1. amorphous Fe77Si15Nb8: ML-DFT-r2SCAN (remark: a learned potential made the glass) energy of formation -0.01 eV per atom
2. a-Sb7S3: ML-r2SCAN+rVV10 (remark: a learned potential made the glass) Young's modulus 27.3 GPa
3. cubic Lu4N3 (lutetium nitride) [I-43m, #217]: ML-DFT-r2SCAN estimated electronic band gap 0.00 eV
4. orthorhombic Sr2NiF6 (strontium nickel fluoride) [Pnnm, #58]: ML-r2SCAN+U hole effective mass m_h* 38 m_0
5. rhombohedral Ga6Ag4Te7Se2 [R3, #146], neutral silver monovacancy (V_Ag), Ag-rich: ML-r2SCAN+rVV10 E_form 0.28 eV
6. monoclinic PdRuBr6 (palladium ruthenium bromide) [C2/m, #12]: ML-r2SCAN+rVV10 electron band mass 2.9 m_0
7. monolayer WS2 on Ni(111): ML-r2SCAN+rVV10 W_ad (unrelaxed) 1.23 J m-2
8. W7Ca24Pt [Fm-3m], (110) surface: ML-DFT-r2SCAN surface energy σ 0.64 J m-2
9. orthorhombic Ti-Nb compound Ti5Nb [Pmmm, #47]: ML-r2SCAN, from the Fermi surface direction-averaged plasma frequency 3.44 eV
10. tetragonal ordered Mg0.5Cd0.5F2 [I-4m2, #119]: ML-DFT-r2SCAN ion-clamped dielectric constant (r²SCAN) 2.17
11. NbCrN on ZnS(001): ML-DFT-r2SCAN specific interface energy γ_i -0.05 J m-2
12. orthorhombic RbScTe2 (rubidium scandium telluride) [Iba2, #45], (011) facet: ML-DFT-r2SCAN ionization potential 4.37 eV
13. monoclinic C10H24Br2GeP2 [C2/c, #15]: ML-r2SCAN+rVV10 electron band mass 1.99 m_0
14. (01-12) rhombohedral Sr2Ca3Mg6Cu3Ag8Sn12 surface [R3, #146]: ML-DFT-r2SCAN electron work function 3.87 eV
15. MoSe2 monolayer/Zn(10-10): ML-r2SCAN+rVV10 with HSE06 band edges (remark: this method failed a lab check) electron barrier height 0.71 eV
16. orthorhombic Cs2PdAs2 (cesium palladium arsenide) [Cmcm, #63]: ML-r2SCAN+rVV10 hole effective mass m_h* 1.24 m_0